Surrogate-model predictions

Within ML-HSE06, interstitial Co next to interstitial N in monoclinic HfO2 (remark: shallow levels aren't counted) is found to have a +2/+1 level, VBM-referenced of 2.11 eV.